ML-r2SCAN predicts that Sc₃Ni₂Ga in P4/mmm, no. 123 has a plasma energy of 4.98 eV.
ML-r2SCAN predicts that Nb₄TiC₂Sb in P6̄m2, no. 187 has a plasma energy of 3.68 eV.
ML-r2SCAN predicts that vanadium antimonide in Cmcm, no. 63 has a plasma energy of 1.64 eV.
ML-r2SCAN, from the Fermi surface gives CuSi in Cmcm a mean plasma energy ħω_p of 5.83 eV.
ML-r2SCAN gives Sc₄TiAs₅ in I4/m, no. 87 a plasma energy of 3.09 eV.
ML-r2SCAN, from the Fermi surface predicts that MnAl₂ in Cmce, no. 64 has a mean plasma energy ħω_p of 2.75 eV.
ML-r2SCAN gives CaGaAlSi in P3m1, no. 156 a plasma energy of 3.49 eV.
ML-r2SCAN predicts that Y₃Pt₂Ge₄ in C2/m, no. 12 has a plasma energy of 3.24 eV.
ML-r2SCAN predicts that Ti3Sn2Ga2 in R-3m has a plasma energy of 2.64 eV.
ML-r2SCAN gives CuAl₅ in I4/mmm, no. 139 a plasma energy of 9.38 eV.
ML-r2SCAN gives LaAuZnGe₂ in I4̄m2, no. 119 a plasma energy of 3.74 eV.
ML-r2SCAN predicts that SrNi₂Al₁₀ in Fmmm, no. 69 has a plasma energy of 4.92 eV.
ML-r2SCAN predicts that Ca₂ZrGa₆Ru₉ in P6̄m2, no. 187 has a plasma energy of 3.52 eV.
ML-r2SCAN gives YInTe in P4/nmm, no. 129 an unscreened plasma frequency ωp from the r²SCAN functional of 4.31 eV.
ML-r2SCAN predicts that Ca₇Y₂Zn₈Rh₁₂Au₃ in R3̄m, no. 166 has a plasma energy of 2.87 eV.
ML-r2SCAN predicts that Y7Ni4Se13 in P4/m has a plasma energy of 1.36 eV.